Estimates, from a fitted model

# ML-estimated formation enthalpy [eV/atom]; ML-estimated modulus of elasticity [GPa]
ZnH2 = 0.04 39.4
CoCl3 = -0.9 35.1
NaAg2O2 = -0.62 46.6
Co2NaO9P2Yb = -2.5 122
Cu2Co3 = 0.05 175
Zr3Te2O10 = -2.7 138
V2PrB4 = -0.64 351
La2C = -0.29 65
Nb7Cu10 = 0.00 177
Ru3Mn (Pm-3m) = -0.03 374
W2Li9N7 = -0.79 109
ordered NbCu3Sb1.5P2.5 = -0.27 105
SN2 = 0.67 14.0
Ho8SbAuBr9 = -1.7 46.9
Pt3Si = -0.59 183
Ag5Fe3F14 (P4/mnc) = -1.9 44.2